Ca2TeSe in P21 by ML-r2SCAN+rVV10 → estimated band gap with spin-orbit coupling 1.98 eV